calcium metagermanate/potassium niobate, pseudomorphic on KTaO3(001) by an ML model of a dielectric-dependent hybrid + spin-orbit coupling (remark: this method failed a lab check) => valence band offset (CaGeO3 relative to KNbO3) -0.11 eV
orthorhombic Ba3CrN4 (space group No. 61) by ML-r2SCAN => E_form -1.02 eV per atom
indium(101) with a ZrMo2(111) overlayer by ML-r2SCAN+rVV10 (remark: this method failed a lab check) => W_sep 3.36 J m⁻²
orthorhombic Eu2Dy4SnS9 (space group No. 62) by ML-r2SCAN and r2SCAN+rVV10 => static dielectric constant κ 19.2